Estimates, from a fitted model

Columns: ML-estimated zero-frequency dielectric constant; ML-estimated melting point [K]
Sr₅Ta₂.₁Nb₁.₉O₁₅ 35.0 2100
O6 P2 Sn1 Sr1 8.9 1100
Ba3 Bi1 Se12 V3 15.2 1200
O22 Pb2 S3 Sn3 Sr6 19.9 1500
Ba₂YbCe₀.₀₁₈Nb₀.₉₉Ru₀.₀₁O₆.₀₃₆ 34.7 2500
O7 Pb2 Sm2 21.0 1800
orthorhombic La₀.₈₄F₀.₁₆MnO₃ (Pnma) 20.8 1900
As2 Mg2 Sr1 12.9 1800
C1 Ga1 Li1 15.6 1400
PbTi₀.₆Sn₀.₄O₃ 702 1500
Sr2HfWS6 21.3 1700
Fe₄P₅Se₀.₄S₁₂.₆ 9.8 980
SrTa4S11 29.4 1500
O6 P1 Ti1 Y1 15.3 1800
O6 Sb1 Te1 V1 18.3 1200
Al2 Dy1 La1 O6 21.3 2200
O9 Ti2 V2 23.0 1400
Cs1 O3 6.1 570
Mo1 O12 Se3 Tm2 15.7 1100
CdPbS2O6 16.0 990
Cmcm RbMgAsO4 6.6 1300
Ca2 Ga1 Nb1 O6 24.8 2100
C4 N1 O10 Pr1 5.2 770
Bi4 Cs2 Cu1 S8 36.8 1000
BaTi(GeO3)3 12.3 1600
monoclinic Al1 Nb1 O8 Sr4 (P2₁/c) 17.1 2100
C3 O9 Rb1 Ta1 9.1 1000
Na2 P2 Se9 Zn5 11.5 1000
Li3 Sb1 Se3 14.2 890
Ge1 O8 V4 14.5 2000
Be1 F20 Hf3 Ni3 5.8 1200
LuO3Y 16.9 2600